Estimates for ideal, clean interfaces

AcH2 (111) [Fm-3m] deposited on V2O5 (001) [P21/m] was studied in ML-predicted r²SCAN+rVV10 (remark: this method failed a lab check: work of separation), where its work of separation equals 3.96 J/m².

Within ML-predicted r²SCAN+rVV10, LaAlO3 (10-14) [R-3c] deposited on NaBr (110) [Fm-3m] is found to have a work of separation of 0.54 J/m².

Al (001) deposited on C-ended antiperovskite-structured Ti3AlC (111) was studied in ML-predicted r²SCAN+rVV10 (remark: this method has passed no lab check, and failed one on pairs that react), where its work of separation equals 3.31 J/m².

InTe (100) [Fm-3m] deposited on GeO2 (100) [P42/mnm] was studied in ML-predicted r²SCAN+rVV10 (remark: this method failed a lab check: work of separation), where its work of separation equals 0.52 J/m².

Within ML-predicted r²SCAN+rVV10, Nb3S4 (10-10) [P63/m] deposited on YSi (111) [Cmcm] is found to have a work of separation of 2 J/m².

Within ML-predicted r²SCAN+rVV10, P63/mmc Co(0001) on Im-3m Fe(110) is found to have a work of separation of 5.33 J/m².

Within ML-predicted r²SCAN+rVV10, Rh2P (111) [Fm-3m] deposited on BN (0001) [P63/mmc] (remark: this method failed a lab check: work of separation) is found to have a work of separation of 0.36 J/m².

P63/mcm Y5Ge3(10-10) on I-42d CuInTe2(110) was studied in ML-predicted r²SCAN+rVV10 (remark: this method failed a lab check: work of separation), where its work of separation equals 1.87 J/m².

Within ML-predicted r²SCAN+rVV10, Cd (0001) [P63/mmc] deposited on In4Te3 (010) [Pnnm] (remark: this method failed a lab check: work of separation) is found to have a work of separation of 0.3 J/m².

Within ML-predicted r²SCAN+rVV10, Pb (100) [Fm-3m] deposited on TiH2 (101) [I4/mmm] is found to have a work of separation of 1 J/m².

VIr3 (111) [Pm-3m] deposited on Bi2MoO6 (120) [Pca21] was studied in ML-predicted r²SCAN+rVV10 (remark: this method failed a lab check: work of separation), where its work of separation equals 1.77 J/m².

Al (111) deposited on MnP-structured PdSi (011) was studied in ML-predicted r²SCAN+rVV10 (remark: this method has passed no lab check, and failed one on pairs that react), where its work of separation equals 2.12 J/m².

SiTe2 (0001) [P-3m1] deposited on Nb3Au (111) [Pm-3n] was studied in ML-predicted r²SCAN+rVV10, where its work of separation equals 3.09 J/m².

YbIn (100) [Pm-3m] deposited on NaCl (110) [Fm-3m] was studied in ML-predicted r²SCAN+rVV10 (remark: this method failed a lab check: work of separation), where its work of separation equals 0.63 J/m².

RuAl (110) deposited on wurtzite-structured AlN (11−20) was studied in ML-predicted r²SCAN+rVV10 (remark: this method failed its lab check), where its work of separation equals 2.4 J/m².

Ta2Se (001) [P4/nmm] deposited on Sc2Si2O7 (110) [C2/m] was studied in ML-predicted r²SCAN+rVV10 (remark: this method failed a lab check: work of separation), where its work of separation equals 0.39 J/m².